# Machine-learning estimates (not calculations)

Mg8Y4Te6Se3 in No. 174 / ML-DFT-HSE06 / predicted energy band gap 0.00 eV
WMn3Sb2O12 in No. 167 / ML-DFT-HSE06 / predicted energy band gap 0.41 eV
TiMgHo2O6 in No. 14 / ML-DFT-HSE06 (remark: 4f levels left out) / predicted energy band gap 5.09 eV
Li5ScCdF10 in P4332 / ML-PBE0 / predicted energy band gap 8.99 eV
TiSnSe in Pm / ML-DFT-HSE06 / predicted energy band gap 0.00 eV
C11H8IN3O in No. 2 / ML-DFT-HSE06 / predicted energy band gap 3.14 eV
HfCa3O5 in No. 11 / ML-DD-r²SCANH with spin-orbit coupling / predicted energy band gap 6.27 eV
RbTlEr4Ta2Mo4O24 in P-1 / ML-PBE0 (remark: 4f levels left out) / predicted energy band gap 5.38 eV
ZnAl4As4Te in Pna21 / ML-DFT-HSE06 / predicted energy band gap 2.25 eV
C10H15N3O4 in No. 7 / ML-DFT-HSE06 / predicted energy band gap 3.91 eV
C22H26N4O2S2 in No. 2 / ML-DFT-HSE06 / predicted energy band gap 3.52 eV
EuCN2 in No. 62 / ML-DD-RSH-CAM with spin-orbit coupling / predicted energy band gap 3.46 eV
La5Hf2MgSe7 in P42mc / ML-DFT-HSE06 / predicted energy band gap 0.00 eV
C16H15ClN4Se2 in No. 2 / ML-DFT-HSE06 / predicted energy band gap 2.94 eV
BiAl3In2Sb4 in No. 160 / ML-HSE06+D3 / predicted energy band gap 0.82 eV
Ca6Sr3Na2B2S13 in No. 2 / ML-DFT-HSE06 / predicted energy band gap 3.30 eV